# Machine-learning estimates for real and hypothetical materials (not calculations)

## cubic YAg(110) on tetragonal LaOF(100)
ML-r²SCAN+rVV10 results
remark: this method failed a lab check
ideal work of separation (W_sep): 1.40 J m⁻²

## cubic KF(100) on orthorhombic ZrSi2(010)
ML-r²SCAN+rVV10 results
remark: this method failed a lab check
ideal work of separation (W_sep): 0.90 J m⁻²

## tetragonal CuAl2(110) on tetragonal Cu2ZnGeS4(001)
ML-r²SCAN+rVV10 results
remark: this method failed a lab check
ideal work of separation (W_sep): 1.17 J m⁻²

## cubic BaSe(100) on rhombohedral RbHoS2(0001)
ML-r²SCAN+rVV10 results
remark: this method failed a lab check
ideal work of separation (W_sep): 0.17 J m⁻²

## Fm-3m LiF(100) on R-3m Bi2Te3(0001)
ML-r²SCAN+rVV10 results
remark: this method failed a lab check
ideal work of separation (W_sep): 0.21 J m⁻²

## Pnnm CuSe2(010) on Fd-3m LaRu2(110), fit 4
ML-r²SCAN+rVV10 results
remark: this method failed a lab check
ideal work of separation (W_sep): 3.26 J m⁻²

## orthorhombic CrSBr(001) on cubic SrMg(111)
ML-r²SCAN+rVV10 results
remark: this method failed a lab check
ideal work of separation (W_sep): 1.26 J m⁻²

## cubic Cu3Au(110) on orthorhombic Sr3As4(010)
ML-r²SCAN+rVV10 results
remark: this method failed a lab check
ideal work of separation (W_sep): 1.57 J m⁻²

## rhombohedral LaCuO3(01-12) on cubic ScAl3(110)
ML-r²SCAN+rVV10 results
remark: this method failed a lab check
ideal work of separation (W_sep): 6.30 J m⁻²

## hexagonal Lu(0001) on tetragonal SnO2(101)
ML-r²SCAN+rVV10 results
remark: this method failed a lab check
ideal work of separation (W_sep): 5.97 J m⁻²

## cubic SrF2(111) on orthorhombic YCuS2(100), fit 2
ML-r²SCAN+rVV10 results
remark: this method failed a lab check
ideal work of separation (W_sep): 0.66 J m⁻²

## cubic V(100) on cubic Gd2O3(110)
ML-r²SCAN+rVV10 results
remark: this method failed a lab check
ideal work of separation (W_sep): 1.88 J m⁻²

## orthorhombic Nb5B6(010) on W(100) (Im-3m)
ML-r²SCAN+rVV10 results
remark: this method failed a lab check
ideal work of separation (W_sep): 6.59 J m⁻²

## P63/mmc Hf2S(0001) on Fm-3m LaN(100)
ML-r²SCAN+rVV10 results
remark: this method failed a lab check
ideal work of separation (W_sep): 2.60 J m⁻²

## orthorhombic NiSi(011) on trigonal SrZn2P2(0001)
ML-r²SCAN+rVV10 results
remark: this method failed a lab check
ideal work of separation (W_sep): 1.51 J m⁻²

## orthorhombic Co2Si(001) on cubic ScN(100)
ML-r²SCAN+rVV10 results
remark: this method failed a lab check
ideal work of separation (W_sep): 2.09 J m⁻²